In place of calculations or measurements, all entries below give a machine-learned model's estimate of what the named method would yield. Some random noise has been added.

Applied to a Fe interstitial neighboring a Cu interstitial in cubic In₂O₃, ML-estimated hybrid DFT (HSE06) gives the pair binding energy (neutral defects, energy cost of separating the pair) as -0.1 eV.
The ML-estimated hybrid DFT (HSE06) result for the binding energy E_b for neutral pair from neutral constituents (positive = bound) of a pair made of Cr at a substitutional site and Se at a substitutional site in diamond cubic elemental silicon (#227) is 2.3 eV.
For a system consisting of the N–Fe complex (N_{Si}–Feᵢ) in zinc-blende SiGe (#216, chemically ordered alloy), the ML-estimated hybrid DFT (HSE06) complex binding energy for neutral defects (isolated defects minus complex) is 2.1 eV.
Method: ML-estimated r²SCAN+rVV10; property: relaxed work of separation (cost per unit area of detaching the film, with the impurity on the more favourable face); structure: the interface between Ti(0001) and TiB(210) containing N at a coverage of 0.44 ML (remark: this method has passed no lab check, and failed one on pairs that react); value: 3.8 J/m2.
If ML-estimated hybrid DFT (HSE06) is used for one Ag atom in an interstitial position added to the Al3V cluster in diamond-cubic germanium (remark: all defects neutral), the resulting incremental interstitial binding energy is 3.3 eV.
Modelling the N-on-Si substitution at the SiGe(110) face beneath a layer of TiSi (FeB type) (remark: an idealized interface) with ML-estimated DFT (r2SCAN), one finds that the dopant segregation energy (positive if the dopant prefers the semiconductor interior to every interface site) is -3.1 eV.
The value we adopt for the ML-estimated r²SCAN+rVV10 relaxed work of separation (cost per unit area of detaching the film, with the impurity on the more favourable face) of RuAl(110) on MoC(10-10) with B at a coverage of 0.83 ML between them (remark: this method has passed no lab check, and failed one on pairs that react) is about 4.4 J/m2.
